Estimates, from a fitted model

Each compound, then its ML-estimated volume per atom [Å³ per atom]
rubidium potassium tin selenide (Rb3KSnSe4) is 37
erbium copper oxide (ErCu2O5) is 11.1
silver niobium copper oxide (Ag2Nb4Cu3O14) is 11.9
palladium nickel platinum fluoride (Pd0.9Ni0.1PtF6) is 12.9
CsInNbHO5 is 15.3
MgH4Br2O2 is 14.4
Gd0.8Bi0.2FeO3 is 11.9
Nd3Hf2Ti2Co3O17 is 11.7
CrSiP2H5O9 is 10.4
holmium nickel oxide (Ho2Ni2O5) is 11.3
La2Ag3Au3F18 is 15.9
Ce2WO3F4 is 14.0
zinc vanadium oxide (ZnVO3) is 13.4
NaPbH6O3 is 11.0
calcium ruthenium germanide (CaRu6Ge6) is 15.5
intermetallic SrLiBi2 is 29
LiVPO5 is 10.6
Ba3Sb2SiSe8 is 30
NaTaSO6 is 13.6
BaSbS3 (P21/c, monoclinic) is 28
Ni7I2W6O18 is 12.7
B3NbO7 (P-1, triclinic) is 11.6
C3I16Mo3N2O12 is 28
thallium molybdenum sulfide (TlMoS2) is 21